Estimates, from a fitted model

Columns: ML-estimated volume per atom [Å³]; ML-estimated enthalpy of formation ΔH_f [eV/atom]; ML-estimated room-temperature thermal conductivity [W/(m K)]; ML-estimated Debye temperature [K]
Rb5In3Se7, 34.5 -1.14 0.87 152
BiPt3, 17.20 -0.13 6.1 182
KH6C2Se2NO4, 12.50 -0.81 0.92 238
Ga4Hf3S14, 22.4 -1.22 2.21 246
Rb2NbAgTe4, 37.7 -0.70 0.67 119
Sc2HgPb, 22.4 -0.55 16.9 199
NaCoFeP2O11, 12.87 -1.83 2.74 406
CaNiAs2O7, 12.29 -1.90 3.08 435
InBeH5Cl2F4, 14.46 -1.57 0.94 197
RbEu(MoO4)2, 15.98 -2.53 2.68 285
La2Ba2ZnTe2S12, 25.2 -1.35 0.73 241
Eu2MgAs2, 26.9 -1.27 1.62 250
Sb2N2O2F11, 14.54 -1.61 1.17 194
In0.5Al0.5As, 25.0 -0.44 8.0 301
Mn2.43Fe0.47Ca0.12Al1.98Si2.97Ge0.03O12, 9.83 -2.92 4.18 725
Na10SmCo4SO15, 13.15 -1.88 2.03 393